Machine-learning estimates, not calculations

{"formula": "α-Al2O3", "sg": "R-3c", "case": "Sc on Al's site next to interstitial vanadium (V, which isn't a vacancy)", "xc": "estimated hybrid DFT (HSE06)", "remark": "shallow levels aren't counted", "transition level below conduction band (0/-1) [eV]": 1.24}
{"formula": "wurtzite AlN", "sg": "P63mc", "case": "interstitial Li next to interstitial vanadium (V, which isn't a vacancy)", "xc": "ML-predicted HSE06", "remark": "shallow levels aren't counted", "(+/0) level relative to the valence band maximum [eV]": 4.52}
{"formula": "diamond-cubic Ge", "case": "interstitial Fe adjacent to the In-on-Ge substitution", "xc": "surrogate HSE06", "binding energy (positive if they attract) (between neutral defects) [eV]": 0.93}
{"formula": "Si3N4", "case": "0 state of Be_int, β-phase", "xc": "ML-predicted r2SCAN", "rate-limiting migration barrier [eV]": 0.63}
{"formula": "wurtzite GaN", "case": "Li_i defect as a nearest neighbour of Si on the Ga sublattice", "xc": "surrogate HSE06", "pair binding energy for a Fermi level at the conduction band's bottom [eV]": -0.5}
{"formula": "2H-MoS2", "sg": "P63/mmc", "case": "Hf on Mo's site next to Sn on Mo's site", "xc": "ML-estimated HSE06", "binding energy associated with Hf_Mo(0) + Sn_Mo(0) → Hf_Mo–Sn_Mo(0) [eV]": 0.17}
{"formula": "zinc-blende indium monophosphide", "case": "interstitial vanadium diffusion, charge state 0", "xc": "ML-predicted r²SCAN", "migration barrier [eV]": 1.02}
{"formula": "rutile SnO2", "sg": "P42/mnm", "case": "complex of Sb occupying one Sn site and the Ca-on-Sn substitution at nearest-neighbour separation", "xc": "ML-estimated HSE06", "binding energy of the complex formed via Ca_Sn(-2) + Sb_Sn(+1) → Ca_Sn–Sb_Sn(-1) [eV]": 1.01}
{"formula": "β-Ga2O3", "case": "single Lu atom replacing Ga paired with the S_O substitutional defect at nearest-neighbour distance", "xc": "ML-HSE06", "binding energy for all-neutral constituents [eV]": -0.38}
{"formula": "crystalline InGaZnO4, with Ga and Zn ordered in rows", "case": "substitutional Na on the In site as a nearest neighbour of Li occupying one Zn site", "xc": "ML-predicted HSE06", "energy released by the reaction Li_Zn(0) + Na_In(0) → Li_Zn–Na_In(0) [eV]": 0.59}
{"formula": "cubic GaAs", "case": "complex of a Cu_Ga substitution and Hf on the Ga site", "xc": "ML-estimated HSE06", "energy gain upon Cu_Ga(-2) + Hf_Ga(+1) → Cu_Ga–Hf_Ga(-1) [eV]": 0.64}
{"formula": "low quartz (silica)", "case": "Ge substituting for Si paired with vanadium at an interstitial site", "xc": "ML-predicted HSE06", "E_b (Ge(Si)^0 + vanadium(i)^0 → (Ge(Si)-vanadium(i))^0, energy released on pairing) [eV]": 1.18}
{"formula": "ZnSe", "sg": "F-43m", "case": "interstitially diffusing Zr in charge state +4, zinc-blende", "xc": "ML-r2SCAN", "hopping barrier for long-range diffusion [eV]": 1.76}
{"formula": "polar orthorhombic HfO2", "case": "Be replacing a Hf atom next to Na replacing a Hf atom", "xc": "ML-estimated HSE06", "binding energy (positive if they attract) (Be_Hf(-2) + Na_Hf(-1) → Be_Hf–Na_Hf(-3)) [eV]": 1.08}
{"formula": "orthorhombic Si2N2O", "case": "single O atom replacing Si in the first coordination shell of the Ca-on-Si substitution", "xc": "ML-predicted HSE06", "remark": "shallow levels aren't counted", "-1/-2 thermodynamic level (from VBM) [eV]": 3.1}
{"formula": "wurtzite BeO", "case": "N at an O site paired with a missing O atom", "xc": "ML-predicted HSE06", "binding energy associated with N_O(-1) + v_O(+2) → N_O–v_O(+1) [eV]": 1.73}